Surrogate-model predictions for real and hypothetical materials:

With ML-r2SCAN+rVV10 with HSE06 band edges, we obtain for LaYO3 (100) on a Bi2TeO6 (010) substrate a valence offset (film less substrate) of -0.07 eV.
Calculations on Pnnm FeAs2(001) on I-42d CuGaSe2(110) with ML-r2SCAN+rVV10 with HSE06 band edges yield a valence offset (film less substrate) of 0.05 eV.
Calculations on YPtSb (100) on a MgAl2O4 (110) substrate with ML-r2SCAN+rVV10 with HSE06 band edges yield a valence offset (film less substrate) of 4.52 eV.
With ML-r2SCAN+rVV10 with HSE06 band edges, we obtain for Fm-3m Mg2Si(110) on P4/nmm CaHCl(001) a valence offset (film less substrate) of 3.77 eV.
Calculations on Cu2O (110) on a CuAlS2 (101) substrate with ML-r2SCAN+rVV10 with HSE06 band edges yield a valence offset (film less substrate) of 0.43 eV.
With ML-r2SCAN+rVV10 with HSE06 band edges, we obtain for BaWO4 (101) on a SrSe (100) substrate a valence offset (film less substrate) of -3.13 eV.
With ML-r2SCAN+rVV10 with HSE06 band edges, we obtain for SrMg2Sb2 (10-11) on a Ca4P2O (001) substrate, lattice match 2 a valence offset (film less substrate) of 0.74 eV.
Calculations on MgTe2 (110) on a HfSiO4 (101) substrate, lattice match 2 with ML-r2SCAN+rVV10 with HSE06 band edges yield a valence offset (film less substrate) of 3.64 eV.
With ML-r2SCAN+rVV10 with HSE06 band edges, we obtain for ZnGeAs2 (110) on a NaBr (100) substrate a valence offset (film less substrate) of 2.22 eV.
With ML-r2SCAN+rVV10 with HSE06 band edges, we obtain for CaS (100) on a chalcopyrite ZnSiSb2 (100) substrate a valence offset (film less substrate) of -1.44 eV.
With ML-r2SCAN+rVV10 with HSE06 band edges, we obtain for AlP (110) on a tetragonal GeO2 (100) substrate a valence offset (film less substrate) of 2.64 eV.
With ML-r2SCAN+rVV10 with HSE06 band edges, we obtain for YF3 (101) on a GaAs (111)B substrate a valence offset (film less substrate) of -6.45 eV.